Rough figures, taken from calculations and perturbed at random.

Applied to N on O's site next to Si on Ge's site in alpha-quartz GeO2 (P3121), approximate HSE gives the (0/1−) defect level below the bottom of the conduction band as about 1.39 eV.
Note on Mg on Hf's site next to interstitial H in HfO2 (Pca21) (remark: the host may rearrange around Mg_Hf–H_i(+2); a lower state of Mg_Hf–H_i(+2) may be missing; the host may rearrange around Mg_Hf–H_i(+1)): (2+/1+) defect level above the top of the valence band with approximate r²SCAN is about -0.64 eV.
The approximate r²SCAN+rVV10 prediction for the unrelaxed separation energy per unit area of monolayer SnS on HfN(100) (remark: the sheet didn't stay whole) is 2.39 J/m2.
The predicted average segregation energy per defect for a (11-22) ruthenium grain boundary with the atoms at its large-volume site and its small-volume site removed, using approximate r²SCAN (Ansatz, on a learned potential's structure, mesh ang: 32), is -1.9 eV.
As for the V_N-Al_Si complex in orthorhombic Si2N2O (Cmc2_1, no. 36) (remark: Al_Si–v_N(+2) can rearrange into a lower defect; Al_Si–v_N can rearrange into a lower defect), the (2+/0) defect level above the top of the valence band with approximate PBE0 comes out at about 1.6 eV.
In the case of diffusion of interstitial arsenic in anatase TiO2 (+5 charge state), the 3D migration energy barrier E_m from approximate HSE is 1.40 eV.
With the approximate r²SCAN+rVV10 with HSE06 band edges functional, the hole barrier from TlInTe2 into HfO2 for I4/mcm TlInTe2(110) on P21/c HfO2(11-1) works out to about 2.60 eV.
Approximate r²SCAN+rVV10 with HSE06 band edges | Pmn21 Cu2ZnSiS4(010) on P63/mmc MoTe2(0001) | hole barrier from Cu2ZnSiS4 into MoTe2 | 0.5 eV
For In substituting for Al or Ga at the Al0.25Ga0.75As/GaAs(001) interface (1.56 × 10¹⁴ atoms per square centimeter), approximate HSE gives the shift in band alignment of Al0.25Ga0.75As with respect to GaAs as about 0.00 eV.
For N on O's site next to a vacancy of O in monoclinic HfO2 (P21/c), the minimum energy found with respect to the nearest pair for charge +1 and defect–defect distance 4.81 Å at the approximate r²SCAN level of theory is 0.43 eV.
